Estimates, from a fitted model

ML-estimated band gap [electron volts]:
K6CdTe3.9S0.1 2.47
Sb2SiZn (I-42d, no. 122) 1.17
Rb2KBi0.3Sb0.7Br6 2.38
Sn0.22SePb0.78 0.05
Ge3P3Se 1.53
Ga2NiSe4 1.17
V0.96Sb0.04CrMoO7 2.35
BrDyO7W2 3.31
Li4.78Mn0.22TeS6 1.89
CsNb0.97V0.03SO6 3.42
EuCdSnS4 (Ama2) 2.24
PtC2N2 3.25
CdK2S6Si2 (Cc, no. 9) 3.34
lithium mercury sulfide Li2Hg2S3 (C2/c, no. 15) 2.50
Ce4O3P2 0.89
InP0.85Sb0.15 0.99
dysprosium iron cobalt oxide DyFe0.8Co0.2O3 1.86
Hg3O8Rb2Sn2 2.72
Sr3As3BrO10 (Pca21) 4.64
Rh2S2.25Cr0.75O12 (R-3, no. 148) 1.93
FePSe 0.29
mercury lead oxide Hg0.3Pb0.7O 2.19
Mn0.87Zn0.13SiN2 (Pna21) 3.60
Ge0.97Ti0.03O2 4.62
zinc tungsten molybdenum oxide ZnW0.34Mo0.66O4 3.47
Nd4MnS6O 2.20
CsB3P2S10 3.46
rubidium lithium antimonide RbLi2Sb 1.42
ClCu2N 1.98
Ca3.3Ho0.7Bi3 0.28
CdGeAs0.8Sb1.2 0.30
F5O4SmV2 3.28